1. Ca4SiPdPt (Cmcm), (010) surface: ML-r²SCAN E_vac − EF 2.7 eV
2. YVH6 (C2/m), (0 1 0) surface: ML-r²SCAN E_vac − EF 3.4 eV
3. InY9As2S8 (P2/m), (3 0 1) surface: ML-GGA-PBEsol E_vac − EF 3.1 eV
4. Sc2BiS6 (P-31m), (0001) surface: ML-r2SCAN+D4 E_vac − EF 6.7 eV